Estimated by a model fitted to DFT

According to ML-estimated r2SCAN+rVV10, the I-42d CuInS2(110)/P2_1/c SrNb2O6(010) interface has a work of separation of 0.55 J/m².

At the ML-estimated r2SCAN+rVV10 level, P63/mcm Ta5N6(10-10) on P4/mbm KAlF4(001) (remark: this method failed a lab check: work of separation) shows a work of separation of 0.85 J/m².

According to ML-estimated r2SCAN+rVV10, Fm-3m NaF(100) on I-42m Cu2HgSiTe4(001) has a work of separation of 0.3 J/m².

At the ML-estimated r2SCAN+rVV10 level, the P4_2/ncm AuBr(001)/P-3m1 SrZn2P2(0001) interface shows a work of separation of 0.29 J/m².

At the ML-estimated r2SCAN+rVV10 level, the Ibam Ti6Ge5(010)/Pnma NiGe(101) interface shows a work of separation of 3.08 J/m².

According to ML-estimated r2SCAN+rVV10, the P3_221 SiO2(01-11)/P4_2/mnm MnF2(100) interface has a work of separation of 0.93 J/m².

At the ML-estimated r2SCAN+rVV10 level, the P4/mmm Sr2Nb5O9(001)/Pm-3m PaIr3(111) interface shows a work of separation of 2.06 J/m².

At the ML-estimated r2SCAN+rVV10 level, the Fm-3m Pd(111)/P6_3/mmc Ti3Al(0001) interface shows a work of separation of 5.39 J/m².

According to ML-estimated r2SCAN+rVV10, the Pm-3m ScPd3(111)/Pm-3m ZrRh3(100) interface has a work of separation of 3.76 J/m².

At the ML-estimated r2SCAN+rVV10 level, Ni(001) on V-ended cubic perovskite-structured SrVO3(001) (remark: this method has passed no lab check, and failed one on pairs that react) shows a work of separation of 2.25 J/m².

According to ML-estimated r2SCAN+rVV10, the Fd-3m HfW2(100)/P-31c Ti3O(10-11) interface has a work of separation of 5.3 J/m².

At the ML-estimated r2SCAN+rVV10 level, Fm-3m Ni(111) on I4/mcm Mo5Si3(110) shows a work of separation of 4.31 J/m².